Approximate values from a learned model for possibly hypothetical materials

Calculations on GaAs(100) on top of BaSrTi2O6(100) [perovskite (110)] with ML-r2SCAN+rVV10 with HSE06 band edges yield a band offset VBM(GaAs) − VBM(BaSrTi2O6) of 3.23 eV.
With ML-DFT-r2SCAN, we obtain for CaLa8Ir4 in I4/m an estimated band gap Eg of 0.00 eV.
Calculations on a PtO2(010)/AgAlS2(103) junction with ML-r2SCAN+rVV10 (remark: this method failed a lab check) yield an interfacial work of separation of 2.11 J m⁻².
Calculations on amorphous SiO2/HfO2 with a mixed-oxide dipole layer (75% Te, 25% P) with ML-DFT-r2SCAN (remark: a learned potential made the glass; this method failed a lab check; the HfO2 is largely crystalline) yield a ΔVT of -0.915 V.
With ML-DFT-PBEsol, we obtain for CoPdAl in F-43m an estimated band gap Eg of 0.00 eV.
Calculations on CrMn5 in Cmmm with ML-DFT-PBEsol yield a bulk modulus of 259 GPa.
Calculations on amorphous Sb32Se54S14 with ML-DFT-r2SCAN (remark: a learned potential made the glass) yield a static relative permittivity of 24.1.
With ML-r2SCAN+rVV10, we obtain for SeO3 in Ama2 a formation energy of -0.50 eV atom⁻¹.
With ML-DFT-r2SCAN, we obtain for BaGaAgPd in R-3m a formation energy of -0.49 eV atom⁻¹.
With ML-DFT-r2SCAN, we obtain for Na3Li6TeNO6 in P21/c a conduction-band effective mass of 0.63 m_e.
Calculations on the (101) surface of FeAlSi2 in P21 with ML-DFT-r2SCAN yield a work function of 4.67 eV.
Calculations on La2Hf3AlIr3Rh3 in F-43m with ML-DFT-r2SCAN yield a formation energy of -0.86 eV atom⁻¹.